Estimates for ideal, clean interfaces

compound & theory & remark & result \\
\hline
monoclinic Y₂SiO₅(11-1) on top of tetragonal Ag₂BaGeS₄(110) & ML-r2SCAN+rVV10 & - & work of separation (WoS) 0.9 J/m² \\
zircon-type CaCrO₄(101) on top of cubic MgS(100) & ML-r2SCAN+rVV10 & - & work of separation (WoS) 0.59 J/m² \\
orthorhombic CaAg(001) on top of cubic ScAs(100) & ML-r2SCAN+rVV10 & - & work of separation (WoS) 1.31 J/m² \\
orthorhombic PtGe₂(110) on top of tetragonal CuAl₂(211) & ML-r2SCAN+rVV10 & - & work of separation (WoS) 1.81 J/m² \\
Pn-3m Cu2O(110) on Ibam SiSe2(010) & ML-r2SCAN+rVV10 & - & work of separation (WoS) 0.74 J/m² \\
C15 LuIr₂(111) on top of tetragonal ZnCN₂(100) & ML-r2SCAN+rVV10 & this method failed a lab check: work of separation & work of separation (WoS) 2.03 J/m² \\
α-Ga(001) on top of monoclinic Ni₃Sn₄(20-1) & ML-r2SCAN+rVV10 & - & work of separation (WoS) 1.83 J/m² \\
hcp Os(10-11) on top of SiO₂(001) (P4₁2₁2) & ML-r2SCAN+rVV10 & this method failed a lab check: work of separation & work of separation (WoS) 2.15 J/m² \\
Fm-3m Au(111) on Pnma Sb2Se3(101) & ML-r2SCAN+rVV10 & this method failed a lab check: work of separation & work of separation (WoS) 0.72 J/m² \\
I4/mmm Rb2HgO2(001) on Cc Cu2GeS3(010) & ML-r2SCAN+rVV10 & - & work of separation (WoS) 0.26 J/m² \\
fcc Au(110) on top of cubic TmAu(110) & ML-r2SCAN+rVV10 & - & work of separation (WoS) 3.02 J/m² \\
trigonal Ta₂C(01-11) on top of C-type Pr₂O₃(110) & ML-r2SCAN+rVV10 & this method failed a lab check: work of separation & work of separation (WoS) 1.87 J/m² \\
C15 LuIr₂(111) on top of rhombohedral Ti₂O₃(0001) & ML-r2SCAN+rVV10 & - & work of separation (WoS) 3.72 J/m² \\
tetragonal Cu₂WS₄(001) on top of tetragonal ZrO₂(001) & ML-r2SCAN+rVV10 & - & work of separation (WoS) 0.28 J/m² \\
trigonal TiTe₂(0001) on top of tetragonal MnIr(112) & ML-r2SCAN+rVV10 & - & work of separation (WoS) 1.52 J/m² \\
tetragonal Nb₅Se₄(100) on top of L12 HfIr₃(110) & ML-r2SCAN+rVV10 & - & work of separation (WoS) 2.79 J/m² \\
fcc Th(111) on top of tetragonal CuAl₂(110) & ML-r2SCAN+rVV10 & - & work of separation (WoS) 2.61 J/m² \\
Pm-3m HoTl(111) on 4H SiC(0001)A & ML-r2SCAN+rVV10 & this method failed a lab check: work of separation & work of separation (WoS) 3.74 J/m² \\
δ-NbN(100) on top of bcc Li(100) & ML-r2SCAN+rVV10 & - & work of separation (WoS) 1.65 J/m² \\
bcc Nb(110) on top of cubic BaMoO₃(110) & ML-r2SCAN+rVV10 & - & work of separation (WoS) 2.61 J/m² \\
bcc K(111) on top of MAX-phase Ti₂AlN(0001) & ML-r2SCAN+rVV10 & - & work of separation (WoS) 1.09 J/m² \\
body-centered tetragonal In(101) on top of trigonal Pd₃P₂S₈(0001) & ML-r2SCAN+rVV10 & this method failed a lab check: work of separation & work of separation (WoS) 0.26 J/m² \\
tetragonal MnAl(001) on top of orthorhombic BaH₂(001) & ML-r2SCAN+rVV10 & this method failed a lab check: work of separation & work of separation (WoS) 1.33 J/m² \\
P63mc CdBr2(0001) [4H polytype] on P63/mmc MoSe2(0001) & ML-r2SCAN+rVV10 & - & work of separation (WoS) 0.24 J/m² \\
cubic ScSe(100) on top of cubic HfRu(111) & ML-r2SCAN+rVV10 & - & work of separation (WoS) 2.81 J/m² \\
orthorhombic HfSi(001) on top of cubic YZn(111) & ML-r2SCAN+rVV10 & - & work of separation (WoS) 2.59 J/m² \\
cubic ZrC(100) on top of tetragonal BaSe₃(001) & ML-r2SCAN+rVV10 & this method failed a lab check: work of separation & work of separation (WoS) 1.08 J/m² \\
Fm-3m Cu(100) on P4/mmm MnPd(001) & ML-r2SCAN+rVV10 & - & work of separation (WoS) 3.02 J/m² \\
Pt(001) on NbB(111) (CrB structure) & ML-r2SCAN+rVV10 & this method has passed no lab check, and failed one on pairs that react & interfacial cleavage energy 5.5 J/m² \\
hexagonal ScB₂(10-11) on top of fluorite-type PtIn₂(111) & ML-r2SCAN+rVV10 & - & work of separation (WoS) 1.77 J/m² \\
tetragonal Nb₄O₅(100) on top of D03 LaMg₃(110) & ML-r2SCAN+rVV10 & - & work of separation (WoS) 2.4 J/m² \\
orthorhombic TiSi(110) on top of c-BN(110) & ML-r2SCAN+rVV10 & this method failed a lab check: work of separation & work of separation (WoS) 1.69 J/m² \\